Machine-learning estimates for real and hypothetical materials (not calculations):

[ML-r2SCAN] ClLaO4Te (P2_1/c): gap to the next-higher conduction band = 0.08 eV
[ML-r2SCAN] YLiSnSe2S (P-1): gap to the next-higher conduction band = 0.31 eV
[ML-r2SCAN] Nb2V2ZnO11 (Cm): gap to the next-higher conduction band = 0.16 eV
[ML-r2SCAN] InTe2Y (C2/m): gap to the next-higher conduction band = 0.38 eV